Read every value below as a machine-learned estimate of what the stated method would give, not as a calculation or measurement. Some random noise has been added.

The estimated HSE06 prediction for the pair binding energy of the Br_Si substitutional defect paired with Hf on a host lattice site at nearest-neighbour distance in Si (Fd-3m) (remark: all defects neutral) is 1.8 eV.
Q: What is the estimated HSE06 pair binding energy (neutral charge states, negative if unbound) for S occupying one Mo site with a single Ag adatom as its nearest neighbour in monolayer MoTe2? A: 1.5 eV.
When a single Ru atom replacing Ge directly beside Au at an interstitial site in germanium is treated with estimated HSE06, the pair binding strength (energy by which the neutral pair lies below its separate neutral constituents) is 1.5 eV.
This section concerns Zn at an interstitial site at the interface between Hf5Si3 (Mn5Si3 type) and Ge(001) (remark: an idealized interface), whose dopant segregation energy (best interface site relative to the semiconductor interior, negative if the interface is preferred) in estimated r2SCAN is -2.78 eV.
For an extra Cu atom between lattice sites immediately neighbouring one Pd atom in an interstitial position in wurtzite BeO, the neutral-pair binding energy (positive when the pair is more stable than its separate neutral parts) expected from estimated HSE06 is about 1.6 eV.
With exchange and correlation described by estimated r2SCAN, the interface segregation energy (referenced to the dopant inside the semiconductor, negative if the best interface site attracts it) for P on a host lattice site placed at the Pt2Ge (Fe2P type)-on-Si(111) interface (remark: an idealized interface) is -0.9 eV.
The estimated r2SCAN number for the energy of segregation (dopant at the optimal interface site minus dopant in the semiconductor) of Bi on a host lattice site at the interface that Ge(001) forms with Ni2P (remark: an idealized interface) is -1.9 eV.
With estimated r2SCAN, the interface segregation energy (referenced to the dopant inside the semiconductor, negative if the best interface site attracts it) for substitutional Sn sitting between the amorphous SiO1.22N0.52 film and the SiGe(001) surface (remark: an idealized interface; a learned potential made the glass) is about -0.5 eV.
Next is an interface holding 2.7 Al atoms per square nanometre between TiAl(101) and HfO2(110) (polar orthorhombic hafnia structure) (remark: this method failed a lab check: a work of adhesion's change between two substrates), where estimated r2SCAN+rVV10 puts the work of separation (relaxed separated slabs minus the joined interface, per unit area, with the impurity on its preferred side) at 1.7 J/m².
System: interstitial Al and one Zn atom in place of a host Si atom on neighbouring sites in silicon; functional: estimated HSE06; pair dissociation energy (energy needed to split the neutral pair into isolated neutral defects): about 2.15 eV.
[estimated HSE06] The pair binding energy (neutral charge states, negative if unbound) for a defect pair in Si2N2O with a single Na atom replacing Si next to the Ru-on-Si substitution is 3.18 eV.
Checked the estimated r2SCAN energy of segregation (dopant at the optimal interface site minus dopant in the semiconductor) for the Bi_Si substitutional defect at an interface site in the NbB/Si(111) stack (remark: an idealized interface) and got -1.3 eV.
